According to ML-r2SCAN, the (0 0 1) face of LuBiAsAg (space group #129) has a mean in-plane tensile surface stress of 0.40 N/m.
According to ML-r²SCAN+U, the (1 0 -2) face of RbMg2NpSc2PaO11 (space group #6) has a mean in-plane tensile surface stress of 0.33 N/m.
According to ML-r2SCAN, the (1 0 0) face of NbAu intermetallic (space group #10) has a mean in-plane tensile surface stress of 1.91 N/m.
At the ML-r2SCAN level, the (1 1 0) face of Gd3Ta6BiAs2O8 (space group #63) shows a mean in-plane tensile surface stress of 0.77 N/m.
At the ML-r2SCAN level, the (1 1 0) face of strontium osmium hydride (Sr2OsH6) (space group #225) shows a mean in-plane tensile surface stress of 0.33 N/m.
At the ML-r2SCAN level, the (1 1 0) face of YFe4Mg8 intermetallic (space group #139) shows a mean in-plane tensile surface stress of 0.46 N/m.
According to ML-r2SCAN, the (0 0 1) face of cadmium beryllium selenide (Cd4BeSe5) (space group #82) has a mean in-plane tensile surface stress of -0.07 N/m.
According to ML-r2SCAN, the (01-12) face of nickel gold germanide (Ni3AuGe6) (space group #166) has a mean in-plane tensile surface stress of 0.73 N/m.
At the ML-r2SCAN level, the (0 1 0) face of indium aluminum phosphide (InAl2P3) (space group #9) shows a mean in-plane tensile surface stress of 0.49 N/m.
According to ML-r²SCAN+U, the (0 1 0) face of Co2(SO3)F2 (space group #62) has a mean in-plane tensile surface stress of 0.84 N/m.
According to ML-r2SCAN, the (1 1 1) face of molybdenum nitride (MoN2) (space group #227) has a mean in-plane tensile surface stress of -0.44 N/m.
At the ML-r²SCAN+rVV10 level, the (110) surface of MgSe (space group F-43m) shows a mean in-plane tensile surface stress of 0.16 N/m.
At the ML-r2SCAN level, the (10-12) face of erbium gallium germanide (ErGa2Ge2) (space group #164) shows a mean in-plane tensile surface stress of 1.73 N/m.
At the ML-r²SCAN+U level, the (10-11) face of HgMn(BO3)2 (space group #148) shows a mean in-plane tensile surface stress of 0.32 N/m.
According to ML-r2SCAN, the (1 0 0) face of titanium nickel silicide (TiNi2Si) (space group #62) has a mean in-plane tensile surface stress of 0.86 N/m.
According to ML-r2SCAN, the (0 0 1) face of MnGeTe (space group #61) has a mean in-plane tensile surface stress of 0.60 N/m.